Ba₆Ti₂In₃Cu₆Ag₃ (P2₁/m) was studied in ML-r²SCAN, where its plasma frequency ωp equals 1.7 eV.